Machine-learning estimates, not calculations

Compound  Symmetry  Case  Method  Migration barrier [eV]
gallium(III) arsenide (GaAs)  -  interstitial Si (Si<sub>i</sub>) diffusion, q = +4  ML-predicted hybrid DFT (HSE06)  1.77
AlAs  F-43m  C migration by the vacancy mechanism, zinc-blende, on Al's site, paired with a vacancy of Al, charge -2  ML-DFT (r2SCAN)  2.7